Approximate values from a learned model for materials that may not exist:

CaInAsO (space group P63mc) by ML-r²SCAN → polaron-renormalised hole mass 0.70 m₀
triclinic C6H7AuN4 (space group P-1) by ML-r²SCAN → polaron-renormalised hole mass 4.9 m₀
tetragonal Ba8Hf4Sn4Se5S15 (space group P4122) by ML-r²SCAN+rVV10 and r²SCAN → polaron-renormalised hole mass 0.94 m₀
tetragonal TmAgTe2 by ML-r²SCAN+rVV10 and r²SCAN → polaron-renormalised hole mass 0.41 m₀
tetragonal Na2CN2 (space group I4/mmm) by ML-r²SCAN → polaron-renormalised hole mass 6.6 m₀
triclinic As2Se2S (space group P-1) by ML-r²SCAN+rVV10 and r²SCAN → polaron-renormalised hole mass 1.07 m₀
SrAg2GeSe4 (space group Ama2) by ML-r²SCAN → polaron-renormalised hole mass 0.72 m₀
monoclinic Ga3PTe3 (space group Cc) by ML-r²SCAN → polaron-renormalised hole mass 0.42 m₀